Learned estimates of DFT results for materials that may not exist (not calculations).

With ML-r²SCAN, we obtain for Pt6ZnGa [#123] a colour CIELAB (L*) of 83.9.

With ML-r²SCAN, we obtain for Nb15In [#221] a colour CIELAB (L*) of 81.4.

With ML-r²SCAN, we obtain for Mg8MnAg2 [#12] a colour CIELAB (L*) of 90.4.

Calculations on VWIr3 [#197] with ML-r²SCAN yield a colour CIELAB (L*) of 83.0.

With ML-r²SCAN, we obtain for Sc4NiGe3Ru4C6 [#12] a colour CIELAB (L*) of 73.9.

Calculations on Sc4In3Al [#229] with ML-r²SCAN yield a colour CIELAB (L*) of 78.3.

With ML-r²SCAN, we obtain for Y2Au4Sn3As [#115] a colour CIELAB (L*) of 80.7.

With ML-r²SCAN, we obtain for BaPd2P [#62] a colour CIELAB (L*) of 69.6.

With ML-r²SCAN, we obtain for La2Co3Au9As7 [#2] a colour CIELAB (L*) of 77.4.

With ML-r²SCAN, we obtain for Ag3Ir5Si2 [#127] a colour CIELAB (L*) of 78.3.

Calculations on La3Sb2 [#164] with ML-r2SCAN+rVV10 yield a colour CIELAB (L*) of 66.1.

With ML-r²SCAN, we obtain for YCu3Sn2 [#194] a colour CIELAB (L*) of 80.9.

With ML-r²SCAN, we obtain for Zr5Ti12Co5Si2 [#121] a colour CIELAB (L*) of 79.4.

With ML-r²SCAN, we obtain for Ti6Si2P [P-62m] a colour CIELAB (L*) of 75.6.

With ML-r²SCAN, we obtain for Sn4Ta2Al3 [P3m1] a colour CIELAB (L*) of 79.0.

With ML-r²SCAN, we obtain for La2Ni3Au [#69] a colour CIELAB (L*) of 80.3.

Calculations on LaIrCo4Si2 [#166] with ML-r²SCAN yield a colour CIELAB (L*) of 79.8.

Calculations on Hf4InC3 [#194] with ML-r²SCAN yield a colour CIELAB (L*) of 75.7.

With ML-r²SCAN, we obtain for Ca5Nb10Al3In8Ga4 [#160] a colour CIELAB (L*) of 77.9.

Calculations on La6CoHg2 [#38] with ML-r²SCAN yield a colour CIELAB (L*) of 83.4.

With ML-r²SCAN, we obtain for Sr2In2GePt [#8] a colour CIELAB (L*) of 77.4.

With ML-r²SCAN, we obtain for NbCu5 [#216] a colour CIELAB (L*) of 82.4.

With ML-r²SCAN, we obtain for Zr6TaZn [#139] a colour CIELAB (L*) of 80.7.

With ML-r²SCAN, we obtain for Ti2VPt [#131] a colour CIELAB (L*) of 84.9.

With ML-r²SCAN, we obtain for Ca4TiZn2Co3 [I-4m2] a colour CIELAB (L*) of 79.3.

With ML-r²SCAN, we obtain for Y4Ti4Be3Ga21 [#123] a colour CIELAB (L*) of 80.9.

Calculations on Mg3Ru5Sn4 [Pm] with ML-r²SCAN yield a colour CIELAB (L*) of 75.9.

Calculations on Re2RhAu6 [C2/m] with ML-r²SCAN yield a colour CIELAB (L*) of 82.1.

With ML-r2SCAN+rVV10, we obtain for Ca2TaAs3 [Cmcm] a colour CIELAB (L*) of 68.2.

Calculations on Al2CrCo2Ir6Rh [#123] with ML-r²SCAN yield a colour CIELAB (L*) of 83.3.

Calculations on TiCoPtZn [#119] with ML-r²SCAN yield a colour CIELAB (L*) of 78.9.

With ML-r²SCAN, we obtain for Hf2Pd3Cu4 [#12] a colour CIELAB (L*) of 75.5.